Machine-learning estimates for materials that may not exist (not calculations):

ML-r²SCAN+rVV10 predicts that amorphous Sb17Ge12Se71 (remark: a learned potential made the glass) has a mass density ρm of 4.64 g/cm³.
ML-r²SCAN predicts that a-HfO2 covered by crystalline Ti3HfN4, interfacial oxygen 2 nm⁻² (remark: a learned potential made the glass; this method failed a lab check) has a metal gate effective work function of 4.15 eV.
ML-r²SCAN predicts that crystalline W3Au on amorphous HfO2 with 7 O/nm² between them (remark: a learned potential made the glass) has a rigid work of separation of 2.62 J/m².
ML-r²SCAN gives the trigonal Ti2AgC (01-12) surface (space group P-3m1, #164) a work function of 3.84 eV.
ML-r²SCAN predicts that IrGa deposited on CdSe(000-1) has an interface energy of 0.73 J/m².
ML-r²SCAN+rVV10 predicts that the trigonal Ba3Mg2Cu2P4 (11-26) surface (space group P-3m1, #164) (from the bulk band edges) has an E_vac − E_VBM of 2.83 eV.
ML-r²SCAN with HSE06 band edges predicts that CrP2 deposited on Si(111) (remark: this method failed a lab check) has a φBn of 0.50 eV.
ML-HSE06+D3 predicts that Cs7AsS2 (space group Cmcm) has a formation enthalpy of -0.85 eV atom⁻¹.